Predictions of a model fitted to DFT for possibly hypothetical materials:

MgAlIrS₄ (Imma) by ML-r2SCAN -> elastic shear modulus 43.6 GPa
Sc₃Mg₃PdGe₂ (P6̄2m) by ML-r2SCAN -> elastic shear modulus 54 GPa
Co₂PbC (P6₃/mmc) by ML-r2SCAN -> elastic shear modulus 56 GPa
LaEu15Sn2PdRh7 (Pmma) by ML-r2SCAN -> elastic shear modulus 19.3 GPa
NaMgZnAlS4 (I-4) by ML-r2SCAN+rVV10 -> elastic shear modulus 19.6 GPa
Y3NiAg (P21/m) by ML-r2SCAN -> elastic shear modulus 17.5 GPa
V₇CrGa₄ (P3̄m1) by ML-r2SCAN -> elastic shear modulus 77 GPa
PrDyNi10B4 (P4/mmm) by ML-r2SCAN -> elastic shear modulus 83 GPa
SrCo₂SnN (Cmcm) by ML-r2SCAN -> elastic shear modulus 52 GPa
Sn₂SiSe₆ (C2/c) by ML-r2SCAN+rVV10 -> elastic shear modulus 10.8 GPa
Sc₁₂PtIn₆ (R3̄) by ML-r2SCAN -> elastic shear modulus 36.6 GPa
Mo9Pd4Pt2 (I4mm) by ML-r2SCAN -> elastic shear modulus 100 GPa